Surrogate-model predictions (not simulated directly).

Sr2CaGa6Co3Ag4 [P-6m2] by ML-r²SCAN → modulus of rigidity 30.8 GPa
TaRh2Pd3 [Pmma] by ML-r²SCAN → modulus of rigidity 95 GPa